## Ba2MnTiO6 in Fm-3m
ML-r²SCAN+U results
bulk modulus: 175 GPa